Compound; Functional; Remark; ΦBn [eV]
TaPd₃/GaN(101̄0) metal-semiconductor junction; ML-r2SCAN with HSE06 band edges; this method failed a lab check; 0.83
Au₃Cu/InP(100) metal-semiconductor junction; ML-r2SCAN with HSE06 band edges; this method failed a lab check; 0.46
ZrGa2 on InP(001); ML-r2SCAN with HSE06 band edges; this method failed a lab check; 0.29
Pt₂Si/InAlP₂(001) metal-semiconductor junction; ML-r2SCAN with HSE06 band edges; this method failed a lab check; 1.24
Zr3In on SiGe(110); ML-r2SCAN with HSE06 band edges; this method failed a lab check; 0.52
Ti₄P₃/GaN(101̄0) metal-semiconductor junction; ML-r2SCAN with HSE06 band edges; this method failed a lab check; 0.76
La₂Ni₃/AlGaN₂(0001̄) metal-semiconductor junction; ML-r2SCAN with HSE06 band edges; this method failed a lab check; 2.09
ZrIr3 on Si(001); ML-r2SCAN with HSE06 band edges; this method failed a lab check; 0.47
Ti₅Sn₃/Ge(100) metal-semiconductor junction; ML-r2SCAN with HSE06 band edges; this method failed a lab check; 0.56
ZrAg/ZnTe(001) metal-semiconductor junction; ML-r2SCAN with HSE06 band edges; this method failed a lab check; 1.00
Ni/InGaAs₂(110) metal-semiconductor junction; ML-r2SCAN with HSE06 band edges; this method failed a lab check; -0.09
MoNi4 on GaN(0001); ML-r2SCAN with HSE06 band edges; this method failed a lab check; 1.17
TiSb on CdTe(110); ML-r2SCAN with HSE06 band edges; this method failed a lab check; 0.10
Pb/N-terminated diamond(100) metal-semiconductor junction; ML-r2SCAN with HSE06 band edges; this method failed a lab check; 3.38
AuZn/AlGaN₂(0001̄) metal-semiconductor junction; ML-r2SCAN with HSE06 band edges; this method failed a lab check; 2.60
PdGa/H-terminated diamond(110) metal-semiconductor junction; ML-r2SCAN with HSE06 band edges; this method failed a lab check; 4.91